ML-r²SCAN+rVV10 gives melt-quenched amorphous Al0.52Si0.48O1.563N0.118 (remark: a learned potential made the glass) a Young's modulus of 111 GPa.
ML-HSE06 hybrid DFT gives Ga7InP8 in F-43m an electronic permittivity of 9.
ML-r²SCAN+rVV10 predicts that PrAsO3 in P21/m has a hole mass of 1.2 m_e.
ML-HSE06 hybrid DFT gives CrSn3Si8Ga12 in Cm an estimated band gap of 0.0 eV.